Rough figures, taken from calculations and perturbed at random

approximate HSE06 predicts that substitutional W on the Hf sublattice in o-HfO2 [Pca21] has a location of ε(0/-1) above the valence band edge of 5.38 eV. approximate HSE06 predicts that the Mg_Ga-Ga_i complex in wurtzite GaN [P63mc] (remark: Mg_Ga–Ga_i(+2) has rearranged away from the named sites) has a binding energy (positive if they attract) (Fermi level at the conduction band's bottom) of 1.79 eV. approximate HSE06 gives B on C's site next to Be on Si's site in 4H-SiC [P63mc] (remark: B_C–Be_Si can rearrange into a lower defect) a binding energy of the complex formed via B_C(-1) + Be_Si(-1) → B_C–Be_Si(-2) of 0.24 eV. approximate HSE06 predicts that a vacant oxygen site next to a V_O vacancy in HfZrO4 [Pc] (an ordered alloy) has a binding energy with the Fermi level at the host's own trapped hole's level of -0.13 eV. approximate HSE06 predicts that N on O's site next to N on O's site in θ-Al2O3 has a +2/0 ionization level above the VBM of 1.05 eV. approximate HSE06 predicts that the F_O-Sr_Zr pair in monoclinic ZrO2 (remark: the host may rearrange around F_O–Sr_Zr(+2); the host may rearrange around Sr_Zr(+2)) has a Fermi-level-dependent binding energy at the host's own trapped hole's level of 0.32 eV. approximate HSE06 predicts that N at an interstitial site and O on the N sublattice side by side in wurtzite AlN [P63mc] (remark: O_N–N_i(-2) has rearranged away from the named sites) has a binding energy of the pair in charge state -2 of 4.72 eV. approximate HSE06 predicts that the N_O-H_i complex in InGaZnO4 [P2/m] (an ordered alloy) has an association energy for N_O(-1) + H_i(+1) → N_O–H_i(0) of 1.35 eV. approximate HSE06 gives a complex of As in place of one C atom and a C vacancy in C [Fd-3m] a +1/0 ionization level above the VBM of 0.59 eV. approximate HSE06 gives zinc substituting for indium paired with a fluorine interstitial in bixbyite In2O3 (remark: Zn_In–F_i can rearrange into a lower defect; F_i can rearrange into a lower defect) an energy gain upon Zn_In(-1) + F_i(-1) → Zn_In–F_i(-2) of -0.67 eV. approximate HSE06 gives the In_Si-P_Si pair in diamond cubic Si a binding energy in the neutral charge state of 2.23 eV. approximate HSE06 predicts that F substituting for O paired with Fe at a Ga site in beta-Ga2O3 [C2/m] has a transition level above valence band (+1/0) of 3.14 eV.